Learned estimates of DFT results.

1. LaCo2Mn2 (space group P4/nmm): ML-r²SCAN enthalpy of formation 0.01 eV/atom
2. Sc2RhAl (space group Fm-3m), Sc and Rh on each other's sites, charge: 0: ML-r²SCAN antisite pair formation energy (nearby sites) 1.82 eV
3. As₂Sc₃ (space group P4/m), Sc_As–As_Sc double antisite, charge: 0: ML-r²SCAN antisite pair formation energy (nearby sites) 4.89 eV
4. amorphous 30.7B₂O₃–54TiO₂–15.3Y₂O₃ (mol%): ML-r2SCAN with HSE06's shift (remark: a learned potential made the glass; this method failed a lab check) estimated band gap energy by the Tauc method 4.33 eV
5. silicon(100) with a TaPd₂ overlayer, with interfacial Li: ML-r²SCAN specific interface energy γ_i 0.00 J/m^2
6. ordered Cd₀.₂₅Zn₀.₇₅Se (space group P-4m2), bromine dopant on a selenium site: ML-r2SCAN+rVV10 with HSE06 band edges (remark: further charges may be stable) acceptor ionization energy (0/-) 2.27 eV
7. zirconium(10-10)/single-layer germanium selenide contact: ML-r2SCAN+rVV10 with HSE06 band edges (remark: this method failed a lab check) φ_Bn 1.02 eV
8. amorphous Si65Al29Ti6 oxynitride with 26% N: ML-r²SCAN (remark: a learned potential made the glass) formation energy -2.42 eV/atom